Estimated by a model fitted to DFT

tetragonal CoPt(101)/orthorhombic Te2SO7(110) stack | estimated r2SCAN+rVV10 (remark: this method failed a lab check: work of separation) | work of separation 1.01 J/m^2
rhombohedral PdCoO2(0001)/orthorhombic palladium tetrafluoride (100) stack | estimated r2SCAN+rVV10 (remark: this method failed a lab check: work of separation) | work of separation 3.84 J/m^2
beryllium(0001) on an yttrium tantalate (010) substrate | estimated r2SCAN+rVV10 (remark: this method failed a lab check: a work of adhesion's change between two substrates) | work of separation 0.7 J/m^2
rhombohedral magnesium cyanamide (01-12)/rhombohedral TlErS2(0001) stack | estimated r2SCAN+rVV10 | work of separation 0.2 J/m^2
rhombohedral Pd20Te7(11-20)/monoclinic titanium monoxide (001) stack | estimated r2SCAN+rVV10 | work of separation 2.43 J/m^2
calcium(001) on a W-terminated ditungsten boride (001) substrate | estimated r2SCAN+rVV10 (remark: this method has passed no lab check, and failed one on pairs that react) | work of separation 2.49 J/m^2
Cmcm ZrGe2(001) on P63/mmc Os(0001) | estimated r2SCAN+rVV10 | work of separation 3.62 J/m^2
cubic TmMg(100)/orthorhombic strontium hydride (001) stack | estimated r2SCAN+rVV10 (remark: this method failed a lab check: work of separation) | work of separation 1.3 J/m^2
tetragonal calcium molybdate (101)/chalcopyrite copper indium telluride (110) stack | estimated r2SCAN+rVV10 | work of separation 0.39 J/m^2
hexagonal LaGa2(0001)/rhombohedral KNdS2(0001) stack | estimated r2SCAN+rVV10 (remark: this method failed a lab check: work of separation) | work of separation 0.72 J/m^2
CuAu(101) on a titanium monoboride (210) substrate | estimated r2SCAN+rVV10 (remark: this method has passed no lab check, and failed one on pairs that react) | work of separation 3.32 J/m^2
P4/mmm TaRu(110) on R-3m Ti5Al2C3(0001) | estimated r2SCAN+rVV10 | work of separation 5 J/m^2
orthorhombic hafnium disilicide (010)/cubic trivanadium silicide (100) stack | estimated r2SCAN+rVV10 | work of separation 3.78 J/m^2
fcc platinum(111)/trigonal Co2AlSi2(11-20) stack | estimated r2SCAN+rVV10 | work of separation 3.98 J/m^2
monoclinic Cu2SiSe3(010)/olivine-type calcium orthogermanate (010) stack | estimated r2SCAN+rVV10 | work of separation 1.09 J/m^2
cubic potassium tantalate (100)/cubic zinc sulfide (110) stack | estimated r2SCAN+rVV10 | work of separation 0.4 J/m^2
Fm-3m Co(111) on Fd-3m PrMg2(110) | estimated r2SCAN+rVV10 | work of separation 3.08 J/m^2
oP10-CrB4(100)/hexagonal ruthenium(0001) stack | estimated r2SCAN+rVV10 | work of separation 5 J/m^2
P4/mmm CoPt(001) on C2/m CuAl(001) | estimated r2SCAN+rVV10 | work of separation 3.87 J/m^2
Pbca HfO2(010) on R-3 BaSnF6(10-10) | estimated r2SCAN+rVV10 | work of separation 1.55 J/m^2
hexagonal dysprosium(10-10)/cubic ZrIr3(100) stack | estimated r2SCAN+rVV10 | work of separation 4.68 J/m^2
cubic LaRh2(111)/trigonal BaMg2Sb2(0001) stack | estimated r2SCAN+rVV10 (remark: this method failed a lab check: work of separation) | work of separation 1.98 J/m^2
Sn(100) on MgGa2O4(001) (spinel structure) | estimated r2SCAN+rVV10 (remark: this method failed a lab check: a work of adhesion's change between two substrates) | work of separation 0.44 J/m^2
antiperovskite Ti3AlN(111)/cubic zinc selenide (110) stack | estimated r2SCAN+rVV10 (remark: this method failed a lab check: work of separation) | work of separation 1.96 J/m^2